Estimates from a network trained on simulations for known or invented materials (not simulated directly).

At the ML-r2SCAN+rVV10 level, ordered Mg0.5Zn4.5Hg2Bi2Se10 [P4mm] shows a shear modulus of 19 GPa.

According to ML-DFT (r2SCAN), PdRhF6(10-11) surface [R-3] has a surface formation energy of 0.7 J m-2.

At the ML-DFT (r2SCAN) level, Ba2UCu2S6O [P422] (T/K = 300) shows a phonon thermal conductivity of the isotopically pure crystal of 1.2 W m-1 K-1.

At the ML-r2SCAN+rVV10 with HSE06 band edges level, the Cu3Au(111)–MoSSe monolayer (S side down) interface (remark: this method failed a lab check) shows an n-SBH of 0.4 eV.

At the ML-DFT (r2SCAN) level, Sc2TcGe6 [C222] shows a plasma frequency ω_p of 3.4 eV.

At the ML-DFT (r2SCAN) level, B2O3NH3 [P1] shows a hole eff. mass of 4 m_0.

According to ML-r2SCAN with HSE06 band edges, CuAl2 on SiGe(110) (remark: this method failed a lab check) has an n-SBH of 0.8 eV.

At the ML-HSE06 with spin–orbit coupling level, Si0.53125Ge0.34375Sn0.125/AlAs0.875P0.125 on Si0.84375Ge0.15625(001) (remark: this method failed a lab check) shows a barrier height for electrons going from Si0.53125Ge0.34375Sn0.125 to AlAs0.875P0.125 of 0.0 eV.

At the ML-DFT (r2SCAN) level, Th3Pt4Sb4 [P-43m] shows a K_0 of 115 GPa.

According to ML-r2SCAN+rVV10 with HSE06 band edges, P63/mmc Dy(10-10) on I222 Ag2BaSnS4(010) (remark: this method failed a lab check; 4f levels left out) has an n-SBH of 0.5 eV.

At the ML-DFT (r2SCAN) level, La2Hf2Ir5 [Cmcm] shows an enthalpy of formation of -0.9 eV per atom.

According to ML-r2SCAN+rVV10, the tantalum carbide (100)–hafnium diselenide monolayer interface has an unrelaxed work of separation W_sep of 0.9 J m-2.

According to ML-DFT (r2SCAN), the a-HfSiO4–Pb3Sn interface (remark: a learned potential made the glass; this method failed a lab check) has a gate electrode EWF of 4.3 eV.

At the ML-HSE06, on the structure from r2SCAN+U level, SrLaNbVSe6 [Pc] shows an electronic dielectric constant of 9.

At the ML-DD-r2SCANH with spin-orbit coupling level, TaNbO2Br4 [P1] shows a predicted energy gap of 2.3 eV.

According to ML-DFT (r2SCAN), TiCrGa3Cu [Pmmm] has an enthalpy of formation of -0.3 eV per atom.

According to ML-r2SCAN+rVV10, amorphous Ti76Ba10B8Y6 oxynitride with 22% N (remark: a learned potential made the glass) has a Young's modulus (Y) of 117 GPa.

According to ML-r2SCAN+rVV10, InTeOx glass (In:Te = 78:22) (remark: a learned potential made the glass) has a mass density of 6.5 g/cm³.

At the ML-r2SCAN+rVV10 level, BaSnSeBr3 [C2/m] shows a K_0 of 22 GPa.

At the ML-PBEsol with spin–orbit coupling level, CaC12 [P6/mmm] shows a room-temperature resistivity of 9 μΩ-cm.

At the ML-r2SCAN+rVV10 level, LaHfSbO6(100) surface [P-1] shows a surface formation energy of 1.2 J m-2.

At the ML-r2SCAN with HSE06 band edges level, CuSe2 on InAs(001) (remark: this method failed a lab check) shows an n-SBH of -0.4 eV.

According to an ML model of a learned potential, amorphous As41Ge22Se19Te18 has a mass density of 4.8 g/cm³.

According to an ML model of a dielectric-dependent hybrid with spin–orbit coupling, β-Al1.25In0.25Ga0.5O3/β-Al0.5Ga1.5O3 on a (010) β-Al0.75In0.25GaO3 substrate (remark: this method failed a lab check) has a barrier height for holes going from β-Al1.25In0.25Ga0.5O3 to β-Al0.5Ga1.5O3 of -0.2 eV.